Machine-learning estimates, not calculations

With ML-estimated r²SCAN+rVV10, we obtain for SiTe2(10-10) [P-3m1]/RbHoO2(10-14) [R-3m] (remark: this method failed a lab check: work of separation) a work per unit area to separate the interface into two free surfaces of 0.3 J m-2.
With ML-estimated r²SCAN+rVV10, we obtain for BaAg2(112) [Imma]/FeAl6(100) [Cmcm] a work per unit area to separate the interface into two free surfaces of 1.7 J m-2.
With ML-estimated r²SCAN+rVV10, we obtain for TbN(100) [Fm-3m]/CsPbCl3(100) [Pm-3m] a work per unit area to separate the interface into two free surfaces of 0.7 J m-2.
Calculations on PdSi(011) [Pnma]/ScB2(11-20) [P6/mmm] with ML-estimated r²SCAN+rVV10 yield a work per unit area to separate the interface into two free surfaces of 4 J m-2.
Calculations on the TaC(001) (rock salt type)/Al3Sc(111) interface with ML-estimated r²SCAN+rVV10 (remark: this method has passed no lab check, and failed one on pairs that react) yield a reversible work per unit area to separate the interface into two free surfaces of 1.9 J m-2.
Calculations on CaTi2O4(001) [Cmcm]/SiO2(001) [I-42d] with ML-estimated r²SCAN+rVV10 (remark: this method failed a lab check: work of separation) yield a work per unit area to separate the interface into two free surfaces of 2.3 J m-2.
Calculations on I-4 ZnIn2Te4(100) on F-43m InP(110) with ML-estimated r²SCAN+rVV10 yield a work per unit area to separate the interface into two free surfaces of 0.5 J m-2.
With ML-estimated r²SCAN+rVV10, we obtain for Pd7Se2(10-1) [P21/c]/Ca3Ti2O7(100) [Cmc21] (remark: this method failed a lab check: work of separation) a work per unit area to separate the interface into two free surfaces of 1.2 J m-2.
Calculations on Ta2Si(112) [I4/mcm]/Cu3Al(100) [Pmmn] with ML-estimated r²SCAN+rVV10 yield a work per unit area to separate the interface into two free surfaces of 3.5 J m-2.
With ML-estimated r²SCAN+rVV10, we obtain for the Sr-ended SrMoO3(001) (cubic perovskite type)/Ga(010) interface (remark: this method has passed no lab check, and failed one on pairs that react) a reversible work per unit area to separate the interface into two free surfaces of 1.1 J m-2.
With ML-estimated r²SCAN+rVV10, we obtain for P63/mmc Cd(10-10) on P63/mmc Sr(10-11) a work per unit area to separate the interface into two free surfaces of 1.4 J m-2.
With ML-estimated r²SCAN+rVV10, we obtain for Nb5Te4(110) [I4/m]/TiSi2(111) [Fddd] a work per unit area to separate the interface into two free surfaces of 0.9 J m-2.